| formula | method | remark | ρ [g/cm^3] |
|---|---|---|---|
| melt-quenched amorphous Sn–Ge–Sb (36 at.% Sn, 42 at.% Ge and 22 at.% Sb) | ML-r2SCAN+rVV10 | a learned potential made the glass | 6.0 |
| melt-quenched amorphous ZrLaSiAlOx (Zr:La:Si:Al = 36:34:17:13) | ML-r2SCAN+rVV10 | a learned potential made the glass | 5.1 |
| melt-quenched amorphous Zr–Sn–Sb–Se (11 at.% Zr, 9 at.% Sn, 31 at.% Sb and 49 at.% Se) | ML-r2SCAN+rVV10 | a learned potential made the glass | 5.4 |
| amorphous Ga38Te55Se7 | ML-r2SCAN+rVV10 | a learned potential made the glass | 5.3 |
| a-Zr–Ca–B (65 at.% Zr, 16 at.% Ca and 19 at.% B) | ML-r²SCAN | a learned potential made the glass | 5.0 |
| melt-quenched amorphous GeAlYOx (Ge:Al:Y = 49:40:11) | ML-r2SCAN+rVV10 | a learned potential made the glass | 4.1 |
| melt-quenched amorphous InGeWOx (In:Ge:W = 71:25:4) | ML-r2SCAN+rVV10 | a learned potential made the glass | 6.3 |
| melt-quenched amorphous SiMgAlPOx (Si:Mg:Al:P = 32:23:23:22) | ML-r2SCAN+rVV10 | a learned potential made the glass | 2.6 |
| amorphous Al81Y14La5 oxide | ML-r2SCAN+rVV10 | a learned potential made the glass | 3.7 |
| melt-quenched amorphous HfZrSiBaOx (Hf:Zr:Si:Ba = 67:18:7:8) | ML-r2SCAN+rVV10 | a learned potential made the glass | 7.8 |
| melt-quenched amorphous Fe–B–P (56 at.% Fe, 38 at.% B and 6 at.% P) | ML-r²SCAN | a learned potential made the glass | 6.7 |
| melt-quenched amorphous AlNbHfOx (Al:Nb:Hf = 39:34:27) | ML-r2SCAN+rVV10 | a learned potential made the glass | 5.5 |
| melt-quenched amorphous In-Ga-Zn-O (cation ratio In:Ga:Zn = 69:21:10) | ML-r2SCAN+rVV10 | a learned potential made the glass | 6.5 |
| amorphous Nb39Ta32Si29 oxide | ML-r2SCAN+rVV10 | a learned potential made the glass | 4.6 |
| melt-quenched amorphous KInSnGaOx (K:In:Sn:Ga = 49:29:11:11) | ML-r2SCAN+rVV10 | a learned potential made the glass | 4.7 |
| melt-quenched amorphous Ge–As–Se (57 at.% Ge, 28 at.% As and 15 at.% Se) | ML-r2SCAN+rVV10 | a learned potential made the glass | 5.0 |